Machine-learning estimates, not calculations

When a complex of a F interstitial defect and a Sb substitutional on Si (F_i–Sb_Si) in zinc-blende Si0.5Ge0.5 (alloy in an ordered configuration) is calculated with ML-HSE06, the binding energy (positive if they attract) (Sb_Si(+1) + F_i(-1) → Sb_Si–F_i(0)) is 0.41 eV.
We ran estimated HSE06 on a complex of a Ni interstitial defect and a Ga vacancy defect (Ni_i–Vac_Ga) in GaP and found that its binding energy (positive if they attract) (v_Ga(0) + Ni_i(0) → v_Ga–Ni_i(0)) is 1.91 eV.
We ran surrogate r2SCAN on Te migration by the vacancy mechanism in SrTiO3 in I4/mcm (tetragonal, on O's site, paired with a vacancy of O, charge 0) and found that its migration barrier is 2.32 eV.
We ran ML-HSE06 on a complex of a Sr substitutional on Ge and a Mn substitutional on Ge (Sr_Ge–Mn_Ge) in rutile GeO2 and found that its binding energy (positive if they attract) (between neutral defects) is 1.43 eV.